The Pa_Na + Na_Pa antisite pair in rhombohedral NaPaAs2 (R-3m, No. 166) (charge: 0) was studied in ML-r2SCAN, where its energy to exchange two nearby atoms equals 1.46 eV.
Within ML-r2SCAN+rVV10, Mo and Zr on each other's sites in Zr2Fe2Mo4O19 (P1) (charge: 0) is found to have an energy to exchange two nearby atoms of 2.42 eV.
The Be_Mn + Mn_Be antisite pair in tetragonal MnBe8 (I4/mmm, No. 139) (charge: 0) was studied in ML-r2SCAN, where its energy to exchange two nearby atoms equals 0.35 eV.
The Fe_P + P_Fe antisite pair in rhombohedral Fe12P5 (R32, No. 155) (charge: 0) was studied in ML-r2SCAN, where its energy to exchange two nearby atoms equals 1.89 eV.
Within ML-r2SCAN, the Eu_Pd + Pd_Eu antisite pair in hexagonal EuPdSi (P63/mmc, No. 194) (charge: 0) is found to have an energy to exchange two nearby atoms of 3.76 eV.
The S_Y + Y_S antisite pair in rhombohedral Y3Ag3TeS8 (R-3m, No. 166) (charge: 0) was studied in ML-r2SCAN+rVV10, where its energy to exchange two nearby atoms equals 4.05 eV.
The In_Pt + Pt_In antisite pair in cubic PtIn (Pm-3m, No. 221) (charge: 0) was studied in ML-r2SCAN, where its energy to exchange two nearby atoms equals 1.46 eV.
The Ir_Ni + Ni_Ir antisite pair in cubic Ni7Ir (Fm-3m, No. 225) (charge: 0) was studied in ML-r2SCAN, where its energy to exchange two nearby atoms equals -0.13 eV.
Within ML-r2SCAN, Al and Hf on each other's sites in HfAl3 (P63/mmc) (charge: 0) is found to have an energy to exchange two nearby atoms of 2.14 eV.
The Ag_Sn + Sn_Ag antisite pair in hexagonal PrAgSn (P63mc, No. 186) (charge: 0) was studied in ML-r2SCAN, where its energy to exchange two nearby atoms equals 1.63 eV.
The Ru_Zn + Zn_Ru antisite pair in monoclinic La2ZnRuO6 (P21/c, No. 14) (charge: 0) was studied in ML-r2SCAN, where its energy to exchange two nearby atoms equals 0.61 eV.
The Sn_La + La_Sn antisite pair in tetragonal La2ScSn2 (P4/mbm, No. 127) (charge: 0) was studied in ML-r2SCAN, where its energy to exchange two nearby atoms equals 3.39 eV.